At the ML-RPBE level, a (021)-oriented MgLaB surface in #63 shows an energy of hydrogen adsorption with the revised Perdew–Burke–Ernzerhof (RPBE) functional of -0.59 eV. According to ML-RPBE, a (001)-oriented Mg3Ca5 surface in #140 has an energy of sulfur adsorption with the revised Perdew–Burke–Ernzerhof (RPBE) functional of -3.03 eV. According to ML-DFT (r2SCAN), a (111)-oriented Pd3Fe surface in #221 has a meta-GGA (r2SCAN) adsorption energy for *O of 0.51 eV. According to an ML model of the study of adsorption in HSE06+D4 (starting from r²SCAN+rVV10's structures), the (102) surface of SnB2S4 in Cccm has a HSE06+D4 adsorption energy of oxygen of 1.33 eV. At the ML model of the study of adsorption in HSE06 (starting from r²SCAN's structures) level, the (170) surface of MgIr2O3(O2) in Cmcm shows a ΔE_ads(CO) at the HSE06 level of -2.27 eV. According to ML-DFT (r2SCAN), a (10-11)-oriented Fe6In6V3C surface in #147 has a meta-GGA (r2SCAN) adsorption energy for *Cl of -1.62 eV. According to an ML model of the study of adsorption in HSE06+D4 (starting from r²SCAN's structures), a (103)-oriented AuNiCe surface in #139 has a HSE06+D4 adsorption energy of hydrogen of -0.71 eV. According to ML-RPBE, a (0001)-oriented Al2Mg2O5 surface in #164 has an energy of hydrogen adsorption with the revised Perdew–Burke–Ernzerhof (RPBE) functional of 2.27 eV.